# Estimates from a network trained on simulations for real and hypothetical materials (not first-principles results)

ML-HSE06 run on CdTa2O6 [C2/m, no. 12] finished: ε(0) = 17.4
ML-r2SCAN run on BaTiSi2O7 [P2/m] finished: ε(0) = 12.4
ML-r2SCAN and r2SCAN+rVV10 run on Pb3SnBr8 [R-3m] finished: ε(0) = 19.1
ML-r2SCAN+U and HSE06 run on NiSnO3 [R-3] finished: ε(0) = 10.3
ML-r2SCAN+U and HSE06 run on V4ZnNi2WO16 [P4, no. 75] finished: ε(0) = 15.4
ML-r2SCAN run on BaTe2P2 [Pnna] finished: ε(0) = 16.4
ML-r2SCANh run on SrHf2O2N2 [P1, no. 1] finished: ε(0) = 22.5
ML-r2SCAN+U and HSE06 run on BaMg2CrO5 [I4/mcm, no. 140] finished: ε(0) = 16.8
ML-r2SCANh run on Li2MnSnSe4 [I-4, no. 82] finished: ε(0) = 7.6
ML-r2SCAN+U, with HSE06's ε∞ run on V9CrCuPO25 [Cm, no. 8] finished: ε(0) = 20.8
ML-r2SCANh run on Al2TiO5 [Pnma, no. 62] finished: ε(0) = 14.8
ML-r2SCAN run on Zr2NiGeBi2 [I-42d, no. 122] finished: ε(0) = 29.8